# Properties predicted by machine learning for known or invented materials (not calculations)

Cu₂HgPTeS₃ (Cm); ML-r2SCAN shifted to the HSE06 gap; direct absorption coefficient at 589 nm: 10.7 per μm